| compound | symmetry | functional | highest shear-mode piezoelectric charge coefficient [pC/N] |
|---|---|---|---|
| Ca2Hf4ZrO12 | Pc | ML-r2SCAN | 5 |
| AgPdYSiSe4 | I-4 | ML-r2SCAN | 49 |
| CaSnTeS2O4 | Cc | ML-r2SCAN | 37 |
| CuSi2AsS2 | I-4m2 | ML-r2SCAN | 1.6 |
| AgRbMgGeSe4 | I-4 | ML-r2SCAN | 13 |
| Li4Mg9Si4O19 | Ima2 | ML-r2SCAN | 3.0 |
| FeV(As2O7)2 | P1 | ML-r2SCAN+U and HSE06 | 10 |
| ZnCoCr4S8 | F-43m | ML-r2SCAN and HSE06 | 1.0 |
| Ba3B6O11F2 | P2_1 | ML-r2SCAN | 5 |
| rubidium tin iodide (RbSnI3) | R3m | ML-r2SCAN+rVV10 and r2SCAN | 50 |
| B5P3Se3 | Pmm2 | ML-r2SCAN | 2.4 |
| InGa4As4P | R3m | ML-r2SCAN+rVV10 and r2SCAN | 2.9 |
| MgAl2Te2Se2 | C2 | ML-r2SCAN+rVV10 and r2SCAN | 8 |
| ZnB2S3O | Fdd2 | ML-r2SCAN | 4 |
| TlCuB2S4 | I-42m | ML-r2SCAN | 13 |
| CaCdSeS | R3m | ML-r2SCAN+rVV10 and r2SCAN | 25 |